Surrogate-model predictions

According to estimated HSE, a Sn–P defect pair (Sn_{Zn}–P_{Ga}) in monoclinic InGaZnO4 (space group P2/m) (an ordered alloy) has an association energy (positive means attraction) for (P_{Ga}-Sn_{Zn})⁴⁺ from P_{Ga}²⁺ + Sn_{Zn}²⁺ of -1.13 eV.

According to estimated HSE, a N–Li defect pair (N_{i}–Li_{i}) in m-HfO2 has an association energy (positive means attraction) for (Li_{i}-N_{i})⁰ from Li_{i}¹⁺ + N_{i}¹⁻ of 0.64 eV.